Machine-learning estimates, not calculations

[ML-predicted r²SCAN+rVV10] Nb₂C(100) (Pnma) on top of BN(110) (F4̄3m) (remark: this method failed a lab check: work of separation): work of separation = 2.18 J/m²
[ML-predicted r²SCAN+rVV10] BiGaO₃(001) (Pcca) on top of GdGaO₃(100) (Pnma): work of separation = 1.84 J/m²
[ML-predicted r²SCAN+rVV10] Ni₃Sn₄(100) (C2/m) on top of Bi(011̄2) (R3̄m): work of separation = 1.64 J/m²
[ML-predicted r²SCAN+rVV10] GeTe(110) (Fm3̄m) on top of CuAlSe₂(101) (I4̄2d): work of separation = 0.56 J/m²
[ML-predicted r²SCAN+rVV10] W(110) (Im3̄m) on top of Ag₂F(101̄0) (P3̄m1): work of separation = 2.57 J/m²
[ML-predicted r²SCAN+rVV10] Li₃Sb(111) (Fm3̄m) on top of InSe(0001) (P6₃/mmc): work of separation = 0.43 J/m²
[ML-predicted r²SCAN+rVV10] TbHg(111) (Pm3̄m) on top of LaRu₂(111) (Fd3̄m): work of separation = 3.36 J/m²
[ML-predicted r²SCAN+rVV10] Sc₅Si₃(0001) (P6₃/mcm) on top of Gd₂BiO₂(101) (I4/mmm): work of separation = 2.27 J/m²
[ML-predicted r²SCAN+rVV10] TiRe(110) (Pm3̄m) on top of Nb₃B₂(100) (P4/mbm): work of separation = 5.18 J/m²
[ML-predicted r²SCAN+rVV10] NbP(101) (I4₁md) on top of Cu₂ZnSiS₄(110) (Pmn2₁) (remark: this method failed a lab check: work of separation): work of separation = 0.84 J/m²
[ML-predicted r²SCAN+rVV10] TiGe₂(010) (Fddd) on top of AlAsO₄(0001) (P3₁21) (remark: this method failed a lab check: work of separation): work of separation = 1.09 J/m²
[ML-predicted r²SCAN+rVV10] Cu(100) (Fm3̄m) on top of Ba₂CaWO₆(001) (I4/m) (remark: this method failed a lab check: work of separation): work of separation = 0.97 J/m²
[ML-predicted r²SCAN+rVV10] YB₂(101̄0) (P6/mmm) on top of Bi₂O₂Se(101) (I4/mmm) (remark: this method failed a lab check: work of separation): work of separation = 2.24 J/m²
[ML-predicted r²SCAN+rVV10] Pd₄S(100) (P4̄2₁c) on top of CdP₂(100) (Pna2₁) (remark: this method failed a lab check: work of separation): work of separation = 2.39 J/m²
[ML-predicted r²SCAN+rVV10] Ti₅Si₄(001) (P4₁2₁2) on top of Bi(011̄2) (R3̄m): work of separation = 1.95 J/m²
[ML-predicted r²SCAN+rVV10] NbB(010) (Cmcm) on top of TlBiTe₂(101̄4) (R3̄m) (remark: this method failed a lab check: work of separation): work of separation = 2.67 J/m²
[ML-predicted r²SCAN+rVV10] Ti₂C(100) (Fd3̄m) on top of KCl(100) (Fm3̄m) (remark: this method failed a lab check: work of separation): work of separation = 0.47 J/m²
[ML-predicted r²SCAN+rVV10] NdB₆(111) (Pm3̄m) on top of BaAg₂(011) (Imma): work of separation = 1.06 J/m²
[ML-predicted r²SCAN+rVV10] Fd-3m HfMo2(110) on Pm-3m TmAu(100): work of separation = 3.68 J/m²
[ML-predicted r²SCAN+rVV10] CaSO₄(010) (Cmcm) on top of CaZn₂P₂(0001) (P3̄m1): work of separation = 0.31 J/m²
[ML-predicted r²SCAN+rVV10] Ru(101̄1) (P6₃/mmc) on top of SnSe(100) (Pnma) (remark: this method failed a lab check: work of separation): work of separation = 1.97 J/m²
[ML-predicted r²SCAN+rVV10] Hf₃Ge₂(111) (P4/mbm) on top of Ni₃Sn₄(100) (C2/m): work of separation = 3.24 J/m²
[ML-predicted r²SCAN+rVV10] Au₂O₃(110) (Fdd2) on top of ZnS(110) (F4̄3m): work of separation = 1.8 J/m²
[ML-predicted r²SCAN+rVV10] LaCd(111) (Pm3̄m) on top of Co(110) (Fm3̄m): work of separation = 3.01 J/m²
[ML-predicted r²SCAN+rVV10] SiTe₂(101̄0) (P3̄m1) on top of NbP(103) (I4₁md): work of separation = 1.05 J/m²
[ML-predicted r²SCAN+rVV10] Fdd2 Y3Ge5(010) on P2/c ScTaO4(010) (remark: this method failed a lab check: work of separation): work of separation = 1.26 J/m²
[ML-predicted r²SCAN+rVV10] Fd-3m Fe3O4(110) on F-43m ZnTe(110) (remark: this method failed a lab check: work of separation): work of separation = 0.84 J/m²
[ML-predicted r²SCAN+rVV10] CaGeN₂(110) (I4̄2d) on top of BaSnF₆(101̄0) (R3̄): work of separation = 1.33 J/m²
[ML-predicted r²SCAN+rVV10] Ru(101̄1) (P6₃/mmc) on top of Tm₂O₂S(0001) (P3̄m1) (remark: this method failed a lab check: work of separation): work of separation = 2.01 J/m²
[ML-predicted r²SCAN+rVV10] Fm-3m AgCl(100) on P-3m1 La2O2S(01-11): work of separation = 0.91 J/m²
[ML-predicted r²SCAN+rVV10] P63/mmc ScTe(10-10) on P63/mmc PtSn(10-11): work of separation = 1.38 J/m²
[ML-predicted r²SCAN+rVV10] P4/nmm SrTiN2(001) on F-43m YPtSb(110): work of separation = 0.87 J/m²